Please note that all values here are machine-learned estimates of the indicated method's results, not actual calculations or measurements. Some random noise has been added.

Our ML-predicted HSE06 estimate of the association energy for neutral defects (positive if bound) for the Ba-Cu pair (Ba_Ge–Cu_Si) in zinc-blende SiGe (atomically ordered alloy) is about 1.9 eV.
Our ML-predicted HSE06 estimate of the Eb (> 0 is attractive) for neutral defects for Au on a lattice site paired with H on a lattice site (Au_Ge–H_Ge) in α-germanium is 0.93 eV.
ML-predicted HSE06 | Ni at an interstitial site bound to the vacancy-dopant cluster AlV in diamond-cubic Ge (Fd-3m) | incremental binding energy (separate cluster and interstitial minus the combined complex, all neutral) | 2.41 eV
We report the ML-predicted HSE06 total neutral-cluster binding energy for the S2Te2V cluster in Si-I as 11.42 eV.
The predicted binding energy (positive if they attract) (between neutral defects) for the (Ta_Ge–Oᵢ) defect complex in germanium (Ge), using ML-predicted HSE06, is 2.13 eV.
ML-predicted HSE06 puts the binding energy (positive if they attract) (between neutral defects) for Mn on Si's site next to Re on Si's site in zinc-blende SiGe (F-43m, an ordered alloy) at about 0.24 eV.
The short answer is that the ML-predicted HSE06 association energy for neutral pair from neutral constituents (positive if bound) for a substitutional scandium atom neighboring a substitutional aluminum atom in diamond cubic silicon is about 1.5 eV.
We consider a cluster of one B and two In substituted next to a vacancy in Si (remark: all defects neutral), for which the ML-predicted HSE06 total cluster binding energy is 3.8 eV.
Note that the ML-predicted HSE06 binding energy (positive if they attract) (between neutral defects) for a Mg–Ti defect pair (Mg_Ge–Ti_i) in Ge is about 2.2 eV.
The Eb for neutral defects (energy cost of separating the pair) for Mg on Ge's site next to interstitial Ta in diamond-cubic Ge (Fd-3m), according to ML-predicted HSE06, is 2.0 eV.
We consider an Ag interstitial defect paired with a substitutional Cr dopant (Ag_i–Cr_Ge) in diamond-cubic germanium, for which the ML-predicted HSE06 binding energy E_b (neutral defects, energy cost of separating the pair) is 1.1 eV.
Modelling a single As3V defect in Ge after capturing an extra Co atom between lattice sites with ML-predicted HSE06, one finds that the neutral-interstitial binding energy is 2.9 eV.
For reference, the ML-predicted HSE06 total vacancy-dopant binding energy for the Mg2N2V complex in diamond cubic Si (Fd-3m, no. 227) (remark: all defects neutral) is 6.9 eV.
